Estimated by a model fitted to DFT

SnO [P4/nmm], diffusion of interstitial Cr, tetragonal, +3 charge state by ML-estimated r²SCAN -> migration barrier 1.05 eV